Estimates from a network trained on simulations for possibly hypothetical materials:

With ML-DFT (r2SCAN), we obtain for an Au₃Pt gate on a-HfO₂ (remark: a learned potential made the glass; this method failed a lab check) an effective work function of 5.02 eV. Calculations on trigonal Ta₄Sr₂Ba₃O₁₅ in P3̄m1 with ML-hybrid DFT (HSE06) yield an electronic permittivity of 4.07. Calculations on La2ZrTiO7 in I4cm with ML-r²SCAN, without spin-orbit coupling, averaged at 300 K yield a mean hole mass of 2.04 mₑ. Calculations on a-Si₀.₄₉Mg₀.₂₆Al₀.₂₅O₁.₆₁₅ with ML-hybrid DFT (HSE06) (remark: a learned potential made the glass) yield a predicted gap with tail states of 5.47 eV.